A fitted model's guesses:

Formula & Symmetry & Functional & Zero-point vibrational energy (ZPVE) [meV/atom] \\
\hline
MgRuTeO6 & P312 & ML-r²SCAN+U & 73.3 \\
Na3MnBeSiAgSe7 & I-4 & ML-DFT-r2SCAN & 31.0 \\
Na2Mg2ScInN4 & P1 & ML-DFT-r2SCAN & 61.1 \\
Pt5GaP & P4/mmm & ML-DFT-r2SCAN & 27.3 \\
LiCaGaN2 & P2_1/c & ML-DFT-r2SCAN & 68.2 \\
Ba2FeCrO5 & Pmma & ML-r²SCAN+U & 55.1 \\
SPt & Pm-3m & ML-DFT-r2SCAN & 43.8 \\
AcO(NO3) & P-62c & ML-DFT-r2SCAN & 86 \\
Ag2Nb4O11 & Cc & ML-DFT-r2SCAN & 62.1 \\
TmCuTa2O8 & R3m & ML-DFT-r2SCAN & 66.1 \\
CaAc2ZrO6 & P2_1/c & ML-DFT-r2SCAN & 52.4 \\
Al4S3H5 & Cmcm & ML-r²SCAN+U & 118 \\